Machine-learning estimates, not calculations

a P-3m1 Sb₂Te(0001)/R-3 ZnTiO₃(0001) stack was studied in ML-estimated r2SCAN+rVV10 (remark: this method failed a lab check: work of separation), where its ideal work of separation equals 0.41 J m-2.
a P6₃/mmc Ti₂GaN(0001)/R-3c LaCuO₃(01-12) stack was studied in ML-estimated r2SCAN+rVV10, where its ideal work of separation equals 8.51 J m-2.
Ni(001)/Nb-terminated aluminium diboride-structured NbB₂(0001) was studied in ML-estimated r2SCAN+rVV10 (remark: this method has passed no lab check, and failed one on pairs that react), where its ideal work of separation equals 5.38 J m-2.
Within ML-estimated r2SCAN+rVV10, a Fm-3m Rh(111)/Fd-3m Bi₂Ru₂O₇(100) stack is found to have an ideal work of separation of 1.82 J m-2.
a Pnnm CrB₄(100)/P6₃/mmc LaSeF(10-12) stack was studied in ML-estimated r2SCAN+rVV10 (remark: this method failed a lab check: work of separation), where its ideal work of separation equals 2.46 J m-2.
Within ML-estimated r2SCAN+rVV10, a P6₃/mmc Zn(0001)/C2/c GdNbO₄(110) stack (remark: this method failed a lab check: work of separation) is found to have an ideal work of separation of 0.6 J m-2.
Within ML-estimated r2SCAN+rVV10, a Pn-3m SiC₂N₄(111)/Fm-3m Mg₂Sn(111) stack is found to have an ideal work of separation of 1.05 J m-2.
Within ML-estimated r2SCAN+rVV10, P21/c Bi2O3(010) on I41/amd LuPO4(100) is found to have an ideal work of separation of 0.49 J m-2.